ML-r2SCAN predicts that a (20-3)-oriented surface of HfN4Ti2 in C2/m has a surface formation energy of 1.33 J/m².
ML-DD-r2SCANH with spin-orbit coupling gives Na3AlTe3 in P21/c an estimated Eg of 3.61 eV.
ML-r2SCAN gives Co7K2Zn in I4/mmm a plasma frequency of 3.79 eV.
ML-r2SCAN+rVV10, without spin-orbit coupling, averaged at 300 K, over all directions predicts that C16H16O5 in P21 has an average hole effective mass of 10.9 m_0.